Output of a DFT surrogate for possibly hypothetical materials

| Crystal | Symmetry | Method | Resistivity at 300 K [μΩ cm] |
|---|---|---|---|
| YTiIr2Al | Cccm, #66 | ML-DFT-r2SCAN | 65 |
| La5Ni2Al3 | Cmcm, #63 | ML-DFT-r2SCAN | 234 |